BaHf0.5Ge0.5O3/LaSc0.5Lu0.5O3 heterostructure, (001) orientation, at the in-plane lattice constant of NdScO3 by an ML model of a dielectric-dependent hybrid + spin-orbit coupling (remark: this method failed a lab check) -> Ec(LaSc0.5Lu0.5O3) - Ec(BaHf0.5Ge0.5O3) 0.67 eV
monoclinic Y6In5Ga in C2/m, no. 12 by ML-r2SCAN -> ωp 3.40 eV
amorphous TeNbWOx (Te:Nb:W = 56:27:17) by ML-r2SCAN+rVV10 (remark: a learned potential made the glass) -> Young's modulus (Y) 52.5 GPa
hexagonal UOs2 in P6_3/mmc, no. 194, (10-11) slab by ML-r2SCAN -> work function Φ 3.64 eV